# ML estimates for real and hypothetical materials (not calculations)

Compound, Theory, Remark, Elastic modulus [GPa]
amorphous Ga32Si29Te39, ML-r2SCAN+rVV10, a learned potential made the glass, 46.6
"a-Si–P–B–O–N (26.9 at.% Si, 6.1 at.% P, 4.9 at.% B, 33.5 at.% O and 28.6 at.% N)", ML-r2SCAN+rVV10, a learned potential made the glass, 131
a-GeTeSe (atomic ratio Ge:Te:Se = 24:48:28), ML-r2SCAN+rVV10, a learned potential made the glass, 17.7
amorphous Si78B13C5Fe4 oxynitride with 40% N, ML-r2SCAN+rVV10, a learned potential made the glass, 121
"a-Hf–Mg–Si–O–N (25.2 at.% Hf, 8.9 at.% Mg, 4.7 at.% Si, 46.5 at.% O and 14.7 at.% N)", ML-r2SCAN+rVV10, a learned potential made the glass, 147
"a-B–Al–O–N (30.7 at.% B, 13.2 at.% Al, 36.4 at.% O and 19.6 at.% N)", ML-r2SCAN+rVV10, a learned potential made the glass, 95
amorphous Zr oxynitride with 35% N, ML-r2SCAN+rVV10, a learned potential made the glass, 150
CoFeSiB metallic glass (atomic ratio Co:Fe:Si:B = 43:20:14:23), ML-r2SCAN, a learned potential made the glass; the modulus is about 15% above a fully relaxed glass's, 197
amorphous Sc51Hf49 oxide, ML-r2SCAN+rVV10, a learned potential made the glass, 144
a-Zr30.3Ta2.6O67.1, ML-r2SCAN+rVV10, a learned potential made the glass, 137
a-GeSeS (atomic ratio Ge:Se:S = 9:58:33), ML-r2SCAN+rVV10, a learned potential made the glass, 11.0
a-AgTeSe (atomic ratio Ag:Te:Se = 4:76:20), ML-r2SCAN+rVV10, a learned potential made the glass, 20.3
a-Si17.1Ba15.5B5.6Al1.6O60.3, ML-r2SCAN+rVV10, a learned potential made the glass, 49.2
"a-Si–B–O–N (23.4 at.% Si, 13.8 at.% B, 53.4 at.% O and 9.4 at.% N)", ML-r2SCAN+rVV10, a learned potential made the glass, 63
a-Ge17.5Sn14.5Ga1.7O66.4, ML-r2SCAN+rVV10, a learned potential made the glass, 84
a-Hf15.4Zr10.3Lu5.8Ti2.7O65.7, ML-r2SCAN+rVV10, a learned potential made the glass, 137
a-Zn22Zr14.1In5.4O58.4, ML-r2SCAN+rVV10, a learned potential made the glass, 109
FeMoNbSi metallic glass (atomic ratio Fe:Mo:Nb:Si = 80:8:7:5), ML-r2SCAN, a learned potential made the glass; the modulus is about 15% above a fully relaxed glass's, 147
amorphous Sr52Te28S20, ML-r2SCAN+rVV10, a learned potential made the glass, 34.4
amorphous Si89H11 at 1.887 g/cm³, ML-r2SCAN+rVV10, a learned potential made the glass, 78
TiNiHf metallic glass (atomic ratio Ti:Ni:Hf = 79:14:7), ML-r2SCAN, a learned potential made the glass; the modulus is about 15% above a fully relaxed glass's, 90
"a-Si–Al–O–N (31.5 at.% Si, 9.4 at.% Al, 23 at.% O and 36 at.% N)", ML-r2SCAN+rVV10, a learned potential made the glass, 191
a-FeSiBC (atomic ratio Fe:Si:B:C = 41:37:17:5), ML-r2SCAN, a learned potential made the glass; the modulus is about 15% above a fully relaxed glass's, 183
a-Ga32.1Ge6.6O61.3, ML-r2SCAN+rVV10, a learned potential made the glass, 108
a-Hf18Si7.7Zr7.7O66.7, ML-r2SCAN+rVV10, a learned potential made the glass, 123
a-Ti20Zr9.7Hf3.7O66.7, ML-r2SCAN+rVV10, a learned potential made the glass, 132
amorphous boron trioxide, ML-r2SCAN+rVV10, a learned potential made the glass, 34.6
a-Sn23.3Ga9.5In2.5O64.7, ML-r2SCAN+rVV10, a learned potential made the glass, 130
amorphous In64Hf25Ga11 oxide, ML-r2SCAN+rVV10, a learned potential made the glass, 116
a-GeSbTeSe (atomic ratio Ge:Sb:Te:Se = 24:22:27:27), ML-r2SCAN+rVV10, a learned potential made the glass, 23.0
amorphous Ge17Sb11S48Te24, ML-r2SCAN+rVV10, a learned potential made the glass, 17.4
a-GeTeSe (atomic ratio Ge:Te:Se = 6:67:27), ML-r2SCAN+rVV10, a learned potential made the glass, 17.7